Estimates, from a fitted model

# ML-estimated direct gap [eV]; ML-estimated average atomic volume [Å³ per atom]; ML-estimated bulk modulus [GPa]
Cs₂AgBiI₄Br₂ = 2.15 40.9 20
Sb₀.₀₅₉Ge₀.₉₂₆Sn₀.₀₁₅ = 0.58 23.0 66
Pnma Sn₀.₉₁Ga₀.₀₉S = 1.34 24.7 34
holmium thiophosphate = 3.17 22.7 46
BaPr₂S₄ = 2.71 25.9 62
ZnSi₀.₁Ge₀.₉P₂ = 2.13 19.93 80
VLiH2O4 = 4.46 10.58 32
LaBaN₃ = 1.33 18.41 73
R-3c Sr₃As₂S₈ = 2.93 25.0 36
SrCu(GeS₃)₂ = 2.74 22.4 42
P63mc Co4SiC4 = 0.77 9.21 220
TlMgAsS₄ = 2.55 24.4 27
K₂Al₂SeS₃ = 4.33 25.8 25
Ta0.5Hf0.5N0.84O1.16 = 2.62 11.52 230
Nd0.05Gd0.95AlO3 = 6.24 10.50 200
Ta0.5Hf0.5N0.25O1.75 = 3.44 11.66 220
Zn₃Ag₆Ge₃As₂S₁₅ = 2.66 21.3 49
TiCu₃Se₄ = 1.80 21.6 43
Rb₃Nb₂Te₁₁P = 0.98 35.1 17
Al0.85Fe0.15F3 = 5.50 11.59 55
CaGeN₂ = 4.43 13.22 130
Cr₇Mg₃S₁₅ = 2.11 18.51 90
Cs2CrS4 = 2.14 32.3 14
CsCuS = 2.52 31.9 17
Mg8Se7S = 3.57 20.2 65
CuI₇Tb₂ = 2.68 37.9 17
(SrH₃NbH₃)₃Bi₂I₉ = 1.85 21.2 18
NiMoSe₄ = 0.72 19.62 49
Mn2O5 = 1.22 11.65 72
C2221 K2CuSiO4 = 2.89 15.11 56
Ba₃AsN = 1.16 30.7 34
SrTa₄N₉ = 1.87 11.81 230